Predictions of a model fitted to DFT for materials that may not exist.

We ran ML-r²SCAN on a single barium impurity atom in face-centered cubic Ag and found that its ΔH_sol (elemental solute reference) is 1.1 eV. When the Dy-Rh-Sn compound DyRhSn (Pnma) is calculated with ML-r²SCAN, the plasma energy is 3.4 eV. We ran ML-r²SCAN on a (10-10) slab of Ag-Zn-Mg compound Ag2ZnMg2 (P6_3/mmc) and found that its electron work function is 3.9 eV. We ran ML-r²SCAN on the Sc-Pt compound Sc3Pt (Cmcm) and found that its plasma energy is 2.2 eV. When the (201) surface of Zr3Ge (P42/n) is calculated with ML-r2SCAN+rVV10, the electron work function is 3.7 eV. When the (001) surface of Pb(CN)I (Cm) (from the bulk band edges) is calculated with ML-r²SCAN, the E_vac − E_VBM is 6.0 eV. When GaSi2AsTe6 (R3) is calculated with ML-r2SCAN+rVV10 (remark: without LO-TO splitting), the top zone-centre optical mode is 452 cm⁻¹. We ran ML-r2SCAN with HSE06 band edges on N incorporated on the O sublattice in magnesium scandium zinc oxide MgSc6Zn2O12 (C2/c) (in the growth that favours it most) (remark: further charges may be stable) and found that its E_form (EF at midgap) is 2.6 eV. When the copper cadmium titanium selenide Cu2CdTiSe4 (Pmn2_1) is calculated with ML-HSEsol, the static relative permittivity is 11. When BL PbF4 is calculated with ML-r2SCAN+rVV10 (remark: this method failed a lab check), the work of separation is 0.44 J/m2. When H on Rb's site in Rb3HSe2 (P4/mmm) (in the growth that favours it most) is calculated with ML-r2SCAN with HSE06 band edges (remark: further charges may be stable), the E_form (EF at midgap) is 1.4 eV. When the strontium palladium selenide SrPdSe2 (Cmcm) is calculated with ML-HSE06, the high-frequency dielectric constant ε∞ is 7.5. We ran ML-r2SCAN+rVV10 on the Y(10-10)/WSSe monolayer (S side down) junction and found that its unrelaxed interfacial cleavage energy is 2.6 J/m2. When Sr3Sc6IrRuO15 (C2) (at 300 K) is calculated with ML-r²SCAN, the κ_lat without phonon-isotope scattering is 4 W/mK. We ran ML-HSE06 on a (2 0 -1) slab of thallium niobium oxide TlNb3O8 (C2/m) (from the bulk band edges) and found that its E_vac − E_VBM is 7.5 eV. When CaNiSb3 (I4mm) is calculated with ML-r²SCAN, the resistivity ρ at 300 K is 38 uOhm cm. When amorphous Se65Ca35 oxide is calculated with ML-r2SCAN+rVV10 (remark: a learned potential made the glass), the Young's modulus is 41 GPa. We ran ML-r2SCAN+rVV10 with HSE06 band edges on Fm-3m LiF(100) on Pbam Pb3O4(100) and found that its valence-band edge of LiF above that of Pb3O4 is -3.0 eV. We ran ML-r²SCAN on CaS2O7 (P-1) and found that its formation energy is -1.9 eV atom⁻¹. When YSeF (P6_3/mmc) is calculated with ML-r²SCAN, the effective mass of electrons is 0.5 m_e. We ran ML-r²SCAN on the indium rhenium nitride InReN2 (I-42d) and found that its estimated band gap is 0.0 eV. We ran ML-r²SCAN on the silver–copper anti-site defect pair in Y-Sc-Cu-Ag compound Y6Sc5Cu4Ag3 (P4mm) (charge: 0) and found that its formation energy of a close antisite pair is -0.1 eV. We ran ML-r2SCAN with HSE06 band edges on Ag vacancy in AgGaGeSe4 (I-4) (in the growth that favours it most) (remark: further charges may be stable) and found that its E_form (EF at midgap) is 0.0 eV. We ran ML-r²SCAN on GeSi2Te5 (P2_1/c) and found that its clamped-ion permittivity ε∞ computed with the r2SCAN functional is 9. We ran ML-r2SCAN+U on the magnesium calcium nitride Mg3Ca9N8 (R-3) and found that its K0 is 78 GPa. When the tantalum tungsten sulfide Ta21W3S8 (Fm-3m) is calculated with ML-r²SCAN, the resistivity ρ at 300 K is 125 uOhm cm. We ran ML-r²SCAN on the HfO2/largely disordered TiZr interface (remark: a learned potential made the glass; this method failed a lab check) and found that its effective work function is 3.6 eV. We ran ML-r²SCAN on the Al2O3/GaSb interface (remark: a learned potential made the glass) and found that its work of separation with slabs frozen at the interface geometry is 0.7 J/m2. When the (100) surface of GdY3P4O16 (I41/amd) is calculated with ML-r2SCAN+U, the E_vac − E_VBM is 7.6 eV. When amorphous Si48B42Al10 oxynitride with 62% N is calculated with ML-r2SCAN with HSE06's shift (remark: a learned potential made the glass; this method failed a lab check), the estimated Tauc band gap is 4.7 eV. We ran ML-r²SCAN on Y3AgSiS7 (P6_3) and found that its static relative permittivity is 16. We ran ML-r²SCAN on BaAu2F8 (I422) (remark: without LO-TO splitting) and found that its top zone-centre optical mode is 602 cm⁻¹.